InCr2O8(NO2) [No. 8] was studied in ML-r2SCAN+U+rVV10, where its pressure coefficient of the band gap dE_g/dP equals -1 meV/GPa.

boron monophosphide [No. 186] was studied in ML-r2SCAN, where its pressure coefficient of the band gap dE_g/dP equals -10 meV/GPa.

CaSb2F10 [No. 9] was studied in ML-r2SCAN+rVV10, where its pressure coefficient of the band gap dE_g/dP equals -87 meV/GPa.

Within ML-r2SCAN+rVV10, zinc aluminum telluride [No. 66] is found to have a pressure coefficient of the band gap dE_g/dP of -72 meV/GPa.